Crystal & Space group & Method & Result \\
\hline
Co2ZrSi4O12 & P4/nbm & ML-r2SCAN+U & C66 70 GPa \\
Fe₈Ir₃Pd & P4/mmm, #123 & ML-r2SCAN meta-GGA & modulus of elasticity in tension 227 GPa \\